Estimates, from a fitted model

# ML-estimated elastic stiffness constant C33 [GPa]; ML-estimated enthalpy of formation ΔH_f [eV/atom]; ML-estimated bulk modulus [GPa]
Zn6Ge3Fe4O18: 240 -1.82 162
CsAl2Ag5Se6: 50 -0.64 32.8
TaRe2 [I4/mmm, no. 139]: 514 -0.16 325
PrNi2As2N: 200 -0.72 125
Mn1.77Sn2.23: 130 -0.09 66
K9FeTe6: 30 -1.06 17.0
BaBr0.9Cl0.1F: 54 -3.49 42.9
LuCo2B2C [I4/mmm, no. 139]: 330 -0.48 209
TlPS2: 40 -0.33 18.5
Ba2.7Ca0.3P2O8: 160 -3.27 78
CaIF [P4/nmm]: 20 -3.03 24.2
CaMg2GaN3: 200 -0.89 110
Te0.95S0.05 [P6_3/mmc, no. 194]: 63 -0.01 20.5
MoC: 800 -0.19 351
CrGe2: 250 -0.04 118
NiO0.61S0.39: 270 -0.91 145
FeH3: 190 0.08 107
Ho7Fe6Sn23: 140 -0.40 77
MgClBr: 27 -2.02 22.5
HoFe2B2C: 290 -0.46 181
TiSiO4: 350 -3.20 173
TbMn2B2O: 270 -1.22 157
Ca7Cl2F12: 110 -4.02 75
TiGa2: 200 -0.44 108
Re0.3W0.7N3 [P4/nmm]: 100 0.10 53
CsLaSe2 [R-3m, no. 166]: 58 -2.04 33.7
CrH3 [R-3c, no. 167]: 130 0.09 61
SnGeO4: 480 -1.96 223
CrRu4PB2: 420 -0.39 272
Zn0.4Be0.6As [P6_3/mmc, no. 194]: 140 -0.23 74
Cu3Ru3S2F26: 34 -1.82 19.1
CGe: 410 0.12 198